Compound, Symmetry, Theory, Total (electronic + ionic) dielectric constant
H16Au3C3NCl, "P31c, trigonal", ML-r2SCAN and r2SCAN+rVV10, 5.93
InCrCl3, P3m1, ML-r2SCAN+U+rVV10 and HSE06, 14.2